These calculated values have been blurred a little, so none is exact.

Checked the approximate hybrid DFT (HSE06) binding energy (positive if they attract) (Fe_Ga(+1) + S_O(+4) → Fe_Ga–S_O(+5)) for Fe incorporated on the Ga sublattice adjacent to S incorporated on the O sublattice in monoclinic Ga₂O₃ (remark: Fe_Ga–S_O(+5) may not be converged; the host may rearrange around Fe_Ga–S_O(+5); S_O(+4) may not be converged; the host may rearrange around S_O(+4)) and got about 0.23 eV.
The value we adopt for the approximate DFT (r2SCAN) binding energy (positive if they attract) (Zn_Al(-1) + v_Al(+1) → Zn_Al–v_Al(0)) of Zn incorporated on the Al sublattice adjacent to the Al vacancy in 2H-AlN (remark: Zn_Al–v_Al can rearrange into a lower defect; v_Al can rearrange into a lower defect) is 0.39 eV.
The predicted segregation energy from the bulk for the a-Ti₀.₅₀(Si,Ge)0.50/Si₀.₅Ge₀.₅ junction doped with B at Ge site 5 of atomic plane 1 (neighbouring atoms: 4 Ti and 2 Ge, wide sample 9), using approximate r²SCAN (VASP, relaxed, force limit: 0.01, k points: 3), is about 0.37 eV.
If approximate DFT (r2SCAN) is used for B dissolved in Au at 500 K, the resulting free energy of segregation to grain boundaries is -0.19 eV.
Approximate DFT (r2SCAN) predicts the migration barrier (in all three dimensions) for As interstitial migration in Y₃Al₅O₁₂ (Ia3̄d, garnet, singly negative) (remark: In r2SCAN a form with the displaced host atom further from the guest, or the host further rearranged, lies up to 0.4 eV below the lowest compact form; The lowest form's or the saddle's largest moves, in the smaller cell and then in HSE06, add up to over 0.8 Å, so HSE06's value is less sure) to be 1.03 eV.
Within approximate hybrid DFT (HSE06), the binding energy (positive if they attract) (Ca_Al(-1) + Ge_Al(-2) → Ca_Al–Ge_Al(-3)) for Ca incorporated on the Al sublattice adjacent to Ge incorporated on the Al sublattice in sapphire (Al₂O₃) (remark: some electrons of Ca_Al–Ge_Al(-3) may be the host's own) comes to about -0.86 eV.
In the approximate LDA (Quantum ESPRESSO, on a learned potential's structure) description of a Σ11(113) grain boundary in Mo with C at interstitial site 1, S at interstitial site 3 and a vacancy at the most open host site, the segregation energy per defect is -0.57 eV.
Using approximate HSE06+SOC, we find that the electron barrier from the first layer into the second for GaAs₁₋ₓSbₓ (x = 0.5)/AlAs₁₋ₓSbₓ (x = 0.6875) on In₀.₆₂₅Ga₀.₃₇₅As(001) is 0.40 eV.
In this work, the hole barrier from the lower sheet into the upper for WSi₂N₄/SnSe₂ bilayer (remark: unreliable, as it has next to no gap; this method failed a lab check: barrier for holes) at the approximate r²SCAN+rVV10 with HSE06 band edges level is about -0.7 eV.
The shift of the band offsets (Si0.5Ge0.5 less Ge) that approximate DFT (r2SCAN) assigns to O as an interstitial at the interface of Si0.5Ge0.5 on Ge(001) (0.78×10¹⁴ per cm²) (remark: the alloy is an ordered stand-in) is 0.0 eV.
With the approximate r²SCAN (Ansatz, on VASP's structure, cells: 2) functional, the segregation energy from the bulk for the As-for-Si substitution at plane 4, site 1 (4-fold coordinated by Si) in a-Mo₀.₃₃Si₀.₆₇-on-Si contact sample 1 works out to -0.58 eV.
Within the approximate hybrid DFT (HSE06) approximation, the migration barrier (in all three dimensions) for migration of the P_Ge–V_Ge pair in Ge (Fd3̄m, diamond-cubic, doubly negative, unpaired electrons: 1) (remark: At the lowest form or the saddle a carrier is only weakly bound, and spreads over much of the supercell) takes the value 1.3 eV.
We consider P for Si in the film (site 1, with 2 Ti and 2 Si as neighbours) at a contact of amorphous Ti0.50Si0.50 on Si, wide sample 9, for which the approximate HSE06+SOC segregation energy from the bulk is -1.2 eV.
In the approximate DFT (r2SCAN) description of N in place of Ge or Si at the interface of Si0.5Ge0.5 on Si(111) (1.95×10¹⁴ per cm²) (remark: another sort of site lies lower; the alloy is an ordered stand-in), the segregation energy (from the interior of Si) is about -0.2 eV.
In this work, the work of separation for a hexagonal Ti₂AlN(101̄0)/rhombohedral PdCoO₂(011̄2) junction at the approximate r²SCAN+rVV10 level is 2.02 J/m².
Q: What is the approximate r²SCAN+rVV10 with HSE06 band edges electron barrier from the lower sheet into the upper for AlOCl/YOBr bilayer? A: about 0.46 eV.
Checked the approximate DFT (r2SCAN) transition level above valence band (-2/-3) for Cu incorporated on the Ga sublattice adjacent to Zn incorporated on the Ga sublattice in zincblende GaAs (F4̄3m) and got 0.79 eV.
